Predictions of a model fitted to DFT for known or invented materials (not first-principles results)

At the ML-HSE06 level, a B2SeS2(10-1) slab in P2_1/c, monoclinic (from the bulk band edges) shows an ionization potential of 6.3 eV.
According to ML-HSE06, a BaFe2O3(101) slab in I4_1/amd, tetragonal (from the bulk band edges) has an ionization potential of 3.1 eV.
According to ML-r²SCAN, a Cu3W2O9(001) slab in Pnma, orthorhombic (from the bulk band edges) has an ionization potential of 7.5 eV.
At the ML-HSE06 level, an Ag4La2O5(100) slab in Pnna, orthorhombic (from the bulk band edges) shows an ionization potential of 5.5 eV.
At the ML-r²SCAN level, a Mg2(OH)3Cl(112) slab in Pnma, orthorhombic (from the bulk band edges) shows an ionization potential of 7.1 eV.
At the ML-r²SCAN level, the (20-1) surface of Zn2HfO4 in C2/m (from the bulk band edges) shows an ionization potential of 6.7 eV.
According to ML-r2SCAN+rVV10, an ordered Zn0.375Cd0.375Hg0.25Te0.5S0.5(100) slab in P2_1/c, monoclinic (from the bulk band edges) has an ionization potential of 5.4 eV.
At the ML-HSE06 level, a (221) slab of ScMg2O2(PO4) in Cmcm, orthorhombic (from the bulk band edges) shows an ionization potential of 8.3 eV.
At the ML-HSE06 level, a NaHoF4(110) slab in C2, monoclinic (from the bulk band edges) (remark: 4f levels left out) shows an ionization potential of 9.5 eV.
At the ML-r2SCAN+rVV10 level, an ordered Cd0.75Mg0.25Se(110) slab in P-43m, cubic (from the bulk band edges) shows an ionization potential of 6.2 eV.
According to ML-HSE06, a SnPO3F(010) slab in P2_1/c, monoclinic (from the bulk band edges) has an ionization potential of 7.0 eV.
According to ML-r²SCAN, the (10-10) surface of Ca10(PO4)6Se in P-3 (from the bulk band edges) has an ionization potential of 5.0 eV.